Estimates from a network trained on simulations for materials that may not exist

We ran an ML model of the study of a defect (r²SCAN, against HSE06's band edges, with one trapped carrier's self-interaction removed) on chlorine at the sulfur position in KScS₂ (No. 166) (remark: further charges may be stable) and found that its defect formation energy E_f (EF at midgap, most favorable chemical potentials) is -0.27 eV. When NH4NaLi2(PO4)2 (C2) is calculated with ML-DFT-r2SCAN, the bulk modulus B0 is 45.5 GPa. We ran ML-r²SCAN+rVV10 with HSE06 band edges on I-42d CuInSe2(110) on R-3c Al2O3(0001), fit 2 and found that its VBO (film relative to the substrate) is 2.72 eV. We ran ML-DFT-r2SCAN on the (0001) surface of SrPdAl9 (P63/mmc) and found that its vacuum work function is 3.66 eV.